# Neural-network predictions for known or invented materials (not calculations)

| Compound | Theory | Remark | Result |
|---|---|---|---|
| Si0.90625Ge0.09375/Si0.875Ge0.125 on Si(110) | ML-HSE06 with spin–orbit coupling | this method failed a lab check | conduction band discontinuity ΔEc (positive if higher in Si0.875Ge0.125) 0.0 eV |
| junction between AlGaAs (6.25% Al) and Al0.25Ga0.75As0.5625Sb0.4375, strained to GaAs (001) | ML-HSE06 with spin–orbit coupling | this method failed a lab check | conduction band discontinuity ΔEc (positive if higher in Al0.25Ga0.75As0.5625Sb0.4375) 0.3 eV |